Estimates from a network trained on simulations for known or invented materials (not first-principles results)

crystal  symmetry  case  method  remark  result
amorphous Ge36Al30Se34  -  -  ML-r2SCAN+rVV10  a learned potential made the glass  formation energy relative to the pure elements -0.46 eV per atom
C2H6O6Cd  C2  -  ML-r2SCAN+rVV10  -  valence-band hole effective mass 5.5 mₑ
O<sub>4</sub>SiZn<sub>2</sub>  P4<sub>3</sub>22  neutral O vacancy, under oxygen-rich conditions  ML-r²SCAN  -  defect formation energy 5.05 eV
P6/mmm YB2(10-11) on P4/nmm BaHBr(001)  -  -  ML-r2SCAN+rVV10 with HSE06 band edges  this method failed a lab check  n-type Schottky barrier height 0.92 eV
Sn(100)/tetragonal zirconia-type ZrO<sub>2</sub>(101)  -  -  ML-r2SCAN+rVV10  this method failed a lab check  work of interfacial separation per unit area 0.51 J/m^2
Ba<sub>4</sub>In<sub>12</sub>Ir  Im-3m  -  ML-r²SCAN  -  modulus of rigidity 24.4 GPa
GaLaO<sub>4</sub>Sr  P2<sub>1</sub>2<sub>1</sub>2<sub>1</sub>  neutral O vacancy, under oxygen-rich conditions  ML-r²SCAN  -  defect formation energy 4.76 eV
Ba<sub>2</sub>HgInMgZn<sub>7</sub>  P-4m2  Ba–Zn exchange defect, charge: 0  ML-r²SCAN  -  ΔE for site exchange of a nearby atom pair 2.53 eV
a-Cr<sub>56</sub>Ta<sub>27</sub>Mo<sub>11</sub>Pt<sub>6</sub>  -  -  ML-r²SCAN  a learned potential made the glass  mass density 11.46 g/cm3
CoRu<sub>9</sub>Ta<sub>6</sub>Ti<sub>2</sub>  P4/mmm  -  ML-HSE  -  estimated electronic band gap 0.00 eV
Cs4Na2La2Cu2Ga2Se5Au3  C2  (001) surface  ML-r²SCAN  -  specific surface energy 0.18 J/m^2
Mg3Hf on amorphous HfSiO4  -  -  ML-r²SCAN  a learned potential made the glass  ideal work of separation with unrelaxed surfaces 1.41 J/m^2
ZnV2O6  C2/m  -  ML-r²SCAN  -  static k value 19.8
AgNbO4  C2  -  ML-r²SCAN  -  estimated electronic band gap 0.45 eV
B<sub>6</sub>C<sub>2</sub>La<sub>4</sub>Ni<sub>17</sub>Sc<sub>3</sub>  Cmc2<sub>1</sub>  (100) surface plane  ML-r²SCAN  -  work function Φ 3.30 eV
C<sub>2</sub>O<sub>4</sub>Rb<sub>2</sub>  Cc  -  ML-HSE  -  estimated electronic band gap 5.45 eV
Au(111)/YTaO<sub>4</sub>(−111)  -  -  ML-r2SCAN+rVV10  this method failed a lab check  work of interfacial separation per unit area 0.59 J/m^2
Cr<sub>3</sub>Ag/a-SiO<sub>2</sub> interface  -  -  ML-r²SCAN  a learned potential made the glass  ideal work of separation with unrelaxed surfaces 0.47 J/m^2
VZn<sub>3</sub>  P6<sub>3</sub>/mmc  -  ML-r²SCAN  -  heat of formation -0.07 eV per atom
K<sub>2</sub>O<sub>3</sub>Sn  P6<sub>3</sub>/mcm  -  ML-HSE06+D3  -  heat of formation -1.71 eV per atom
As<sub>2</sub>MoNi  P6<sub>3</sub>/mmc  -  ML-r²SCAN  -  heat of formation -0.32 eV per atom
Cl<sub>4</sub>LiSc  P2/c  -  ML-r2SCAN+rVV10  -  estimated electronic band gap 3.98 eV
melt-quenched amorphous In<sub>2</sub>O<sub>3</sub>-Al<sub>2</sub>O<sub>3</sub>-WO<sub>3</sub> (25.5 mol% Al<sub>2</sub>O<sub>3</sub> and 18.2 mol% WO<sub>3</sub>, balance In<sub>2</sub>O<sub>3</sub>)  -  -  ML-r2SCAN+rVV10  a learned potential made the glass  mass density 6.10 g/cm3
Al3BC3  P-3c1  -  ML-r²SCAN  -  modulus of rigidity 67 GPa